Estimates for ideal, clean interfaces

{"formula": "P4132 Ta3Al2C(100)/Pm-3m TbZn(100)", "xc": "ML-predicted r²SCAN+rVV10", "work of separation [J m⁻²]": 3.59}
{"formula": "F-43m InP(110)/Pnma LaYO3(100)", "xc": "ML-predicted r²SCAN+rVV10", "work of separation [J m⁻²]": 1.36}
{"formula": "Fm-3m Fe3Si(111)/Pm-3n Mo3Si(111)", "xc": "ML-predicted r²SCAN+rVV10", "work of separation [J m⁻²]": 5.62}
{"formula": "Fm-3m NbC(100)/Pbam Y4C5(110)", "xc": "ML-predicted r²SCAN+rVV10", "work of separation [J m⁻²]": 1.85}
{"formula": "Pm-3m Ca3BiN(110)/Fm-3m Rb2Te(110)", "xc": "ML-predicted r²SCAN+rVV10", "work of separation [J m⁻²]": 0.5}
{"formula": "Fm-3m Cu(111) on C2/m CuNbO3(110)", "xc": "ML-predicted r²SCAN+rVV10", "remark": "this method failed a lab check: work of separation", "work of separation [J m⁻²]": 1.1}
{"formula": "I4/mcm Hf2Ge(112)/I4/mmm Ca4P2O(101)", "xc": "ML-predicted r²SCAN+rVV10", "remark": "this method failed a lab check: work of separation", "work of separation [J m⁻²]": 1.47}
{"formula": "I4/mmm In(110)/I4/mcm Zr2Ni(211)", "xc": "ML-predicted r²SCAN+rVV10", "work of separation [J m⁻²]": 2.61}
{"formula": "P-421c Pd4S(100) on Fm-3m NaCl(110)", "xc": "ML-predicted r²SCAN+rVV10", "remark": "this method failed a lab check: work of separation", "work of separation [J m⁻²]": 0.81}
{"formula": "Fm-3m HfN(100) on P42/mnm CoGa3(100)", "xc": "ML-predicted r²SCAN+rVV10", "work of separation [J m⁻²]": 2.23}
{"formula": "P4/mmm NbIr(101)/C2/m TaTe2(20-1)", "xc": "ML-predicted r²SCAN+rVV10", "work of separation [J m⁻²]": 1.49}
{"formula": "Pm-3m TbHg(111)/P63/mmc Zn(10-10)", "xc": "ML-predicted r²SCAN+rVV10", "work of separation [J m⁻²]": 1.99}